At the ML-RPBE level, the Mg2 Mo1 Se3 (100) surface (P4/nmm) shows a *OH adsorption energy ΔE from RPBE of -0.46 eV. According to ML-r²SCAN with HSE06 band edges, FeAl on c-BN(001) (remark: this method failed a lab check) has an electron Schottky barrier of 2.91 eV. According to ML-r²SCAN+rVV10, Ca1 Ge3 Sn7 Sr2 Te13 (Pm) (remark: without LO-TO splitting) has an ω_max(Γ) of 181 cm^-1. According to ML-DFT-r2SCAN, Ba1 Mo1 N6 Re2 (Amm2) has a ρ(300 K) of 141 uOhm cm. At the ML-r²SCAN+U level, As1 Fe8 Hf8 O48 Sb7 (C2/m) shows a predicted E_gap of 2.33 eV. According to ML-DFT-HSE06, Ag1 Cs3 K2 Sb2 (R-3m) has an ε_∞ of 5.93. At the ML-DFT-HSE06 level, Al1 Fe1 N6 Os1 (R3) shows a ΔE_f of 0.08 eV/atom. At the ML-DFT-r2SCAN level, Pd8SnBi2 (Immm) shows a shear modulus of 32.4 GPa. At the ML-r²SCAN+rVV10 with HSE06 band edges level, a Sn(110)/InGaZnO₄(11-20) stack (remark: this method failed a lab check) shows an electron Schottky barrier of 0.09 eV. At the ML-r²SCAN with HSE06 band edges level, interstitial Te in ZnTe2O5 (P21/c) (remark: further charges may be stable) shows a (0/1-) thermodynamic transition level above the valence band edge of 2.85 eV. At the ML-r²SCAN+rVV10 level, the (1-34) surface of Fr5Sr3AuSb3 (P1) shows a VBM depth below vacuum of 2.08 eV. According to ML-DFT-r2SCAN, the Al7 Co5 (010) surface (Cmmm) has a surface energy γ of 1.85 J m-2.